Surrogate-model predictions

1. Fm-3m KI(110) on F-43m BN(110): ML-predicted r2SCAN+rVV10 work per unit area to separate the interface into two free surfaces 0.28 J/m^2
2. marcasite-type nickel diantimonide (110)/hexagonal Zr$_5$Ge$_3$ (10$\bar{1}$0): ML-predicted r2SCAN+rVV10 work per unit area to separate the interface into two free surfaces 3.06 J/m^2
3. δ-Ni$_2$Si (100)/antifluorite sodium oxide (111): ML-predicted r2SCAN+rVV10 (remark: this method failed a lab check: work of separation) work per unit area to separate the interface into two free surfaces 1.7 J/m^2
4. bcc lithium (110)/trirutile magnesium tantalate (101): ML-predicted r2SCAN+rVV10 (remark: this method failed a lab check: work of separation) work per unit area to separate the interface into two free surfaces 1.72 J/m^2
5. hexagonal pentatitanium trisilicide (10$\bar{1}$1)/orthorhombic Ag$_2$BaSnS$_4$ (100): ML-predicted r2SCAN+rVV10 (remark: this method failed a lab check: work of separation) work per unit area to separate the interface into two free surfaces 2.42 J/m^2
6. trigonal silicon ditelluride (10$\bar{1}$0)/β-Mo$_2$N (100): ML-predicted r2SCAN+rVV10 work per unit area to separate the interface into two free surfaces 1.78 J/m^2
7. Pnma LaAsTe(001) on P4/nmm LaOF(001): ML-predicted r2SCAN+rVV10 work per unit area to separate the interface into two free surfaces 0.93 J/m^2
8. tetragonal pentatungsten trisilicide (110)/orthorhombic Y$_4$C$_5$ (010): ML-predicted r2SCAN+rVV10 work per unit area to separate the interface into two free surfaces 3.98 J/m^2
9. hexagonal dysprosium (0001)/chalcopyrite CaGeN$_2$ (110): ML-predicted r2SCAN+rVV10 (remark: this method failed a lab check: work of separation) work per unit area to separate the interface into two free surfaces 2.49 J/m^2
10. cubic calcium (110)/MAX-phase Ti$_2$GaN (0001): ML-predicted r2SCAN+rVV10 work per unit area to separate the interface into two free surfaces 2.09 J/m^2
11. orthorhombic dicobalt silicide (101)/monoclinic yttrium disilicate (010): ML-predicted r2SCAN+rVV10 (remark: this method failed a lab check: work of separation) work per unit area to separate the interface into two free surfaces 1.78 J/m^2
12. cubic BaMoO$_3$ (100)/cubic germanium (111): ML-predicted r2SCAN+rVV10 (remark: this method failed a lab check: work of separation) work per unit area to separate the interface into two free surfaces 1.52 J/m^2
13. cubic nickel monoaluminide (110)/sulvanite-type copper tantalum telluride (100): ML-predicted r2SCAN+rVV10 (remark: this method failed a lab check: work of separation) work per unit area to separate the interface into two free surfaces 0.93 J/m^2
14. fcc gold (110)/cubic MgSe$_2$ (110): ML-predicted r2SCAN+rVV10 (remark: this method failed a lab check: work of separation) work per unit area to separate the interface into two free surfaces 1.19 J/m^2
15. cubic YPd$_3$ (111)/rhombohedral sodium bismuthate (0001): ML-predicted r2SCAN+rVV10 (remark: this method failed a lab check: work of separation) work per unit area to separate the interface into two free surfaces 2.81 J/m^2
16. lanthanum (001)/corundum-type alumina (01$\bar{1}$2): ML-predicted r2SCAN+rVV10 (remark: this method failed a lab check: a work of adhesion's change between two substrates) reversible work per unit area to separate the interface into two free surfaces 1.46 J/m^2